# Properties predicted by machine learning for materials that may not exist

[ML-DFT-r2SCAN] YCO5 [P21/c, #14]: formation energy = -2.05 eV per atom
[ML-DFT-HSE06] Ti3Rh4Sb4 [Pm, #6]: predicted band gap = 0.44 eV
[ML-RPBE] Ho2CrGe6 [C2/m], (100) surface: adsorption energy of H by RPBE = -0.19 eV
[ML-DFT-r2SCAN] LaRu2 on top of GaSb (110): interface energy = -1.14 J/m²
[ML-DFT-r2SCAN] Ba3TlFe2Ni6 [P2/c, #13], neutral Ba vacancy, barium-rich environment: formation energy = 1.97 eV
[ML-r²SCAN+rVV10 with HSE06 band edges] hexagonal Co (0001) on top of BeAl2O4 (010) (remark: this method failed a lab check): electron barrier = 3.77 eV
[an ML model of a dielectric-dependent hybrid + spin-orbit coupling] interface of Pb0.5Ca0.5TiO3 with YIn0.5Sc0.5O3, strained to SrZr0.5Sn0.5O3 (001) (remark: this method failed a lab check): hole barrier from the first layer into the second = 1.16 eV
[ML-r²SCAN+rVV10] NiAl (110)/IrO2 (110) (remark: this method failed a lab check): work of separation = 2.91 J/m²
[an ML model of a learned potential] amorphous La87Si13 oxide: density = 5.70 g/cm³
[ML-DFT-r2SCAN] Na3TlSn2O6 [C2/m, #12]: mean electron effective mass = 0.55 electron masses
[ML-DFT-r2SCAN] Sc2MgIn5 [P6222, #180]: plasma frequency = 4.20 eV
[ML-r²SCAN with hybrid band edges] film of a-Zr0.6Pr0.4O1.8 on 4H-SiC (remark: a learned potential made the glass; this method failed a lab check; 4f levels left out): electron barrier = 0.28 eV
[ML-r²SCAN+rVV10] Rb3Ca2I2Cl5 [I4/mmm, #139]: mean electron effective mass = 0.42 electron masses
[ML-DFT-r2SCAN] Ba4CoFeN4 [P63/m, #176], (0001) surface plane, from the bulk band edges: ionization potential = 2.23 eV
[ML-DFT-HSE06] Zr21IrW3O47 [C2, #5]: predicted band gap = 1.53 eV
[ML-DFT-r2SCAN] Zr7Sc4Ta3C12 [P63mc, #186]: plasma frequency = 2.23 eV
[ML-HSE06 + spin-orbit coupling] interface of Ga0.5625In0.4375As with AlSb0.3125As0.6875, strained to GaAs (001) (remark: this method failed a lab check): hole barrier from the first layer into the second = 0.11 eV
[ML-r²SCAN+rVV10] NiSi2 (110)–1L SnS interface: unrelaxed work of separation = 0.62 J/m²
[ML-r²SCAN+U] Na4Mn2(P2O7)F6 [P2/c, #13]: bulk modulus = 54 GPa
[ML-DFT-r2SCAN] Ba4Ag4Ge2Te9 [Pbam]: predicted band gap = 0.43 eV
[ML-r²SCAN+rVV10] Rb6CeMnCr2S9 [Pmn21, #31]: mean lattice thermal conductivity with one isotope of each element at 300 K by the Boltzmann equation in r2SCAN = 0.63 W/(m K)
[ML-DFT-r2SCAN] V6Re [C2/m]: bulk modulus = 207 GPa
[ML-r²SCAN+rVV10] SrInTeI [R3m, #160], temperature: 300: mean lattice thermal conductivity with one isotope of each element at 300 K by the Boltzmann equation in r2SCAN = 0.81 W/(m K)
[ML-DFT-r2SCAN] VB3 [P63/mmc, #194]: shear modulus = 232 GPa
[ML-r²SCAN+rVV10 with HSE06 band edges] RbMnF3 (100)/ScPdSb (100): valence offset (film less substrate) = -3.60 eV
[ML-RPBE] Ti3NbN4 [Pm-3m, #221], (111) surface plane: adsorption energy of CO by RPBE = -1.53 eV
[ML-r²SCAN with HSE06 band edges] Ca3BiN [Pm-3m, #221], Ca-site Zr (remark: further charges may be stable): transition level above valence band (+1/0) = 0.96 eV
[ML-DFT-r2SCAN] Y3Bi gate electrode on a-Al2O3 (remark: a learned potential made the glass; this method failed a lab check): effective work function = 3.34 eV
[ML-r²SCAN+rVV10] film of LaB6 (111) on SrMg2Bi2 (0001) (remark: this method failed a lab check): work of separation = 0.79 J/m²
[ML-DFT-r2SCAN] Sc2Si2O7 [Fd-3m, #227]: mean electron effective mass = 3.8 electron masses
[ML-r²SCAN+rVV10 with HSE06 band edges] YMg (110) on top of NaScO2 (0001) (remark: this method failed a lab check): electron barrier = 4.10 eV
[ML-r²SCAN+rVV10] film of In (001) on B6As (0001), lattice match 2 (remark: this method failed a lab check): work of separation = 2.02 J/m²